ML-r²SCAN, quasi-harmonic to first order predicts that tetragonal La₂NbO₅ (space group P4₂/m) has a r²SCAN orientation-averaged coefficient of linear thermal expansion at 300 K of 7.2 ppm/°C.
ML-DFT-r2SCAN gives amorphous HfO₂ with a CaBe metal gate (remark: a learned potential made the glass; this method failed a lab check) an effective gate work function φ_m,eff of 3.25 eV.
ML-r²SCAN+rVV10 predicts that RbFe2BS3 (space group Pnma) has an E_form of -0.73 eV per atom.
ML-DFT-r2SCAN gives Cu3Mn on amorphous SiO2 (remark: a learned potential made the glass) an unrelaxed work of adhesion of 0.47 J/m^2.
ML-DFT-r2SCAN predicts that orthorhombic Ti₆Ni₅Ge (space group Immm) has an E_form of -0.38 eV per atom.
ML-DFT-r2SCAN gives orthorhombic Y₆Ag₅Sn (space group Cmmm) a plasma frequency of 3.02 eV.
ML-DFT-HSE06 gives monoclinic LaBiMgS₄ (space group P2/m) a predicted bandgap of 2.08 eV.
ML-r²SCAN+rVV10 with HSE06 band edges gives P6₃mc GaN (101̄0) covered by P3̄m1 Sb₂Te (0001) (remark: this method failed a lab check) an n-SBH of 1.28 eV.
ML-r²SCAN with HSE06 band edges gives IrSn on ZnO(10-10) (remark: this method failed a lab check) an n-SBH of 0.06 eV.
ML-r²SCAN and r²SCAN+rVV10 predicts that triclinic Cs₂GaHg₃PdCl₂F₈ (space group P1̄) has an electronic part of the relative permittivity (ε_el) of 3.47.
ML-DFT-r2SCAN gives the tetragonal Be₄ThN₄(112) surface (space group I422) a surface formation energy of 1.38 J/m^2.
ML-DFT-r2SCAN gives the monoclinic ordered NaBr₀.₂Cl₀.₈(301̄) surface (space group C2/c) a surface formation energy of 0.24 J/m^2.
ML-DFT-r2SCAN predicts that the orthorhombic AcCu₃(001) surface (space group Immm) has an electron work function of 2.59 eV.
ML-DFT-r2SCAN gives a Cu/AlSb (001) Schottky contact an interface energy per unit area of 0.92 J/m^2.
ML-r²SCAN+rVV10 with HSE06 band edges gives Fd3̄m ZnGa₂O₄ (111)/4H SiC (0001)A a valence band step from SiC to ZnGa₂O₄ of -3.47 eV.
an ML model of a learned potential gives a-SrAlTaOx (Sr:Al:Ta = 53:32:15) a density of 4.63 g/cm^3.